{"formula": "Sc2BOsN", "sg": "P4/mnc", "case": "Sc_Os–Os_Sc double antisite, charge: 0", "xc": "ML-r2SCAN", "site-exchange energy for two neighboring atoms [eV]": 4.3}
{"formula": "amorphous Si30Ge40Te30", "xc": "ML-r2SCAN+rVV10", "remark": "a learned potential made the glass", "energy of formation ΔE_f [eV/atom]": 0.1}